Task: estimate the ML-DD-RSH-CAM result for a zinc substitutional on aluminum in monoclinic Al2Te3 (space group No. 9) (remark: further charges may be stable).
Answer: (0/-1) acceptor level above the valence band 0.26 eV

Q: What does ML-HSE06 give for a lithium substitutional on strontium in hexagonal SrAgP (space group No. 194) (remark: further charges may be stable)?
A: The (0/-1) acceptor level above the valence band is 0.00 eV.

Q: What does ML-r²SCAN with HSE06 band edges give for a tin substitutional on bismuth in monoclinic LaBiO4 (space group No. 15) (remark: further charges may be stable)?
A: The (0/-1) acceptor level above the valence band is 1.24 eV.

Task: estimate the ML-HSE06 result for Bi on Ge's site in ZnGeAsP (space group Cc) (remark: further charges may be stable).
Answer: (0/-1) acceptor level above the valence band 1.14 eV

Task: estimate the ML-r²SCAN with HSE06 band edges result for a vacant lithium site in orthorhombic LiCd(CO3)(OH) (space group No. 31) (remark: further charges may be stable).
Answer: (0/-1) acceptor level above the valence band 1.62 eV

Q: What does ML-r²SCAN with HSE06 band edges give for a sodium substitutional on calcium in monoclinic Ca2As2O7 (space group No. 12) (remark: further charges may be stable)?
A: The (0/-1) acceptor level above the valence band is 1.66 eV.

Task: estimate the ML-HSE06 result for a carbon substitutional on phosphorus in monoclinic RhSbP (space group No. 14) (remark: further charges may be stable).
Answer: (0/-1) acceptor level above the valence band 0.00 eV

Q: What does ML-HSE06 give for a lithium substitutional on zinc in orthorhombic Cu2ZnGeSe2S2 (space group No. 31) (remark: further charges may be stable)?
A: The (0/-1) acceptor level above the valence band is 0.07 eV.

Task: estimate the ML-HSE06 result for a cobalt substitutional on zinc in hexagonal BaZn(BO3)F (space group No. 174) (remark: further charges may be stable).
Answer: (0/-1) acceptor level above the valence band 4.84 eV

Task: estimate the ML-r²SCAN+rVV10 with HSE06 band edges result for In on Sn's site in HfSnS3 (space group Pnma) (remark: further charges may be stable).
Answer: (0/-1) acceptor level above the valence band 0.77 eV

Q: What does ML-HSE06 give for an antimony substitutional on germanium in krieselite (Al2GeO4F2) (remark: further charges may be stable)?
A: The (0/-1) acceptor level above the valence band is 4.71 eV.

Task: estimate the ML-DD-RSH-CAM result for a lanthanum substitutional on yttrium in orthorhombic Y2TiO5 (space group No. 62) (remark: further charges may be stable).
Answer: (0/-1) acceptor level above the valence band 5.99 eV

Q: What does ML-r²SCAN+rVV10 with HSE06 band edges give for a tellurium-on-cesium antisite in monoclinic Cs3ErTe3 (space group No. 12) (remark: further charges may be stable; 4f levels left out)?
A: The (0/-1) acceptor level above the valence band is 1.16 eV.

Task: estimate the ML-r²SCAN with HSE06 band edges result for a cobalt substitutional on yttrium in cubic BaY2O4 (space group No. 227) (remark: further charges may be stable).
Answer: (0/-1) acceptor level above the valence band 2.30 eV

Task: estimate the ML-r²SCAN with HSE06 band edges result for a vanadium substitutional on lithium in α-Li3BO3 (remark: further charges may be stable).
Answer: (0/-1) acceptor level above the valence band 5.96 eV

Q: What does ML-HSE06 give for a silicon substitutional on boron in trigonal BaBPO5 (space group No. 154) (remark: further charges may be stable)?
A: The (0/-1) acceptor level above the valence band is 5.51 eV.